Within ML-r²SCAN, Sr5Pt9P7 (P-6) is found to have a bulk modulus of 119 GPa.
SrPdGa2Al (P3m1) was studied in ML-r²SCAN, where its bulk modulus equals 68 GPa.
Within ML-r²SCAN, BaPd2GaIn (P4/nmm) is found to have a bulk modulus of 70 GPa.
Within ML-r²SCAN, NbPdGe2 (P4/nmm) is found to have a bulk modulus of 158 GPa.
AgNi2GaF8 (Cmmm) was studied in ML-r2SCAN+U, where its bulk modulus equals 97 GPa.
RaSn4Te5 (I4/mmm) was studied in ML-r2SCAN+rVV10, where its bulk modulus equals 41 GPa.
AgGe2VS4 (P-42m) was studied in ML-r²SCAN, where its bulk modulus equals 38 GPa.
Sc8PdAg2 (C2/m) was studied in ML-r²SCAN, where its bulk modulus equals 74 GPa.